| formula | symmetry | system | method | polycrystalline lattice thermal conductivity (100 nm grain size) [W m-1 K-1] |
|---|---|---|---|---|
| BiGa2InB4O12 | C2, monoclinic | temp. 300 K | ML-DFT-r2SCAN | 3.93 |
| La2OS2 | Ibam, orthorhombic | temp. 300 K | ML-r2SCAN+rVV10 | 2.35 |